A fitted model's guesses for real and hypothetical materials (not first-principles results)

When BaHfGe₃O₉ (P6̄c2) is calculated with ML-r²SCAN, the hole mass is 4.0 m_e.
We ran ML-r²SCAN on Ga8Te3S5 (P-1) and found that its hole mass is 0.71 m_e.
We ran ML-r²SCAN+rVV10 on BaAl₂Te₂Se₂ (Cccm) and found that its hole mass is 0.80 m_e.
When O₁₆F₁₃N₃S₂ (P2₁) is calculated with ML-r²SCAN+rVV10, the hole mass is 37 m_e.
We ran ML-r²SCAN on U₃Pd₃Sb₄ (I4̄3d) and found that its hole mass is 3.8 m_e.
When Cu₂SnPS₄F (P2₁/c) is calculated with ML-r²SCAN, the hole mass is 1.39 m_e.
We ran ML-r²SCAN+U on Ga3VO6 (Ia-3) and found that its hole mass is 12.2 m_e.
When Ge10H17SP (P1) is calculated with ML-r²SCAN+rVV10, the hole mass is 2.11 m_e.
When C10H14N2O2S (P-1) is calculated with ML-r²SCAN+rVV10, the hole mass is 9.3 m_e.
When BaGdAgS₃ (Cmcm) is calculated with ML-r²SCAN+rVV10, the hole mass is 0.98 m_e.
We ran ML-HSE06 with spin-orbit coupling where it matters, averaged at 300 K, over all directions on Rh₂Ge₃O₉ (C2/c) (carriers: holes) and found that its mean hole mass in HSE06 is 3.04 mₑ.
We ran ML-r²SCAN on LaScIr₂O₆ (Pmc2₁) and found that its hole mass is 2.59 m_e.
We ran ML-r²SCAN on YWO₄Cl (C2/m) and found that its hole mass is 1.84 m_e.
When TlPrF₄ (I4₁/amd) is calculated with ML-r²SCAN, the hole mass is 2.27 m_e.
We ran ML-r²SCAN+rVV10 on Cs₂Pb₂ZrS₆ (R32) and found that its hole mass is 1.26 m_e.
When Mg(H2AsO2)2·6H2O (P42/nmc) is calculated with ML-r²SCAN+rVV10, the hole mass is 9.0 m_e.
When Mn5Hg6Sb4S20 (P-3) is calculated with ML-r²SCAN, the hole mass is 3.5 m_e.
We ran ML-r²SCAN+rVV10 on LaSF (R3m) and found that its hole mass is 1.41 m_e.
When Fr₂Ag(CO₃)₂ (C2/m) is calculated with ML-r²SCAN, the hole mass is 0.69 m_e.
We ran ML-r²SCAN+rVV10 on C₈K₁₃N₃O₅ (P2₁) and found that its hole mass is 16.4 m_e.
When HfTe₈Cl₆ (P1̄) is calculated with ML-r²SCAN+rVV10, the hole mass is 1.42 m_e.
We ran ML-r²SCAN+U on Mn₂S₂O₇ (Pmna) and found that its hole mass is 8.0 m_e.
When Fr12Ca3P2Os3O13 (C2/m) is calculated with ML-r²SCAN+rVV10, the hole mass is 11.5 m_e.
We ran ML-r²SCAN on Tl₃MgCd₂F₉ (P3̄m1) and found that its hole mass is 2.44 m_e.